Estimates from a network trained on simulations (not simulated directly)

PtIn2 on Si(001), with segregated Au by ML-r²SCAN with HSE06 band edges (remark: this method failed a lab check) -> n-type Schottky barrier 0.7 eV
PtCoO$_{2}$/InP (001) interface by ML-r²SCAN with HSE06 band edges (remark: this method failed a lab check) -> n-type Schottky barrier 0.3 eV
CuS$_{2}$/Cd$_{2}$SeTe (110) interface by ML-r²SCAN with HSE06 band edges (remark: this method failed a lab check) -> n-type Schottky barrier 0.2 eV
AuZn/Ge (001) interface by ML-r²SCAN with HSE06 band edges (remark: this method failed a lab check) -> n-type Schottky barrier 0.7 eV
Mg/N-terminated diamond (111) interface by ML-r²SCAN with HSE06 band edges (remark: this method failed a lab check) -> n-type Schottky barrier 1.1 eV
PtGa$_{2}$/Si (001) interface, with segregated La by ML-r²SCAN with HSE06 band edges (remark: this method failed a lab check) -> n-type Schottky barrier 0.5 eV
ScAg$_{4}$/SiGe (001) interface by ML-r²SCAN with HSE06 band edges (remark: this method failed a lab check) -> n-type Schottky barrier 0.4 eV
PdTe on 3C-SiC(001) by ML-r²SCAN with HSE06 band edges (remark: this method failed a lab check) -> n-type Schottky barrier 0.5 eV
Cd/SiGe (110) interface by ML-r²SCAN with HSE06 band edges (remark: this method failed a lab check) -> n-type Schottky barrier 0.9 eV
ZrOs on 4H-SiC(000-1) by ML-r²SCAN with HSE06 band edges (remark: this method failed a lab check) -> n-type Schottky barrier 1.8 eV
Re$_{2}$P/AlGaN$_{2}$ (0001) interface by ML-r²SCAN with HSE06 band edges (remark: this method failed a lab check) -> n-type Schottky barrier 1.5 eV
ScRe$_{2}$/β-Ga$_{2}$O$_{3}$ ($\bar{2}$01) interface by ML-r²SCAN with HSE06 band edges (remark: this method failed a lab check) -> n-type Schottky barrier -0.2 eV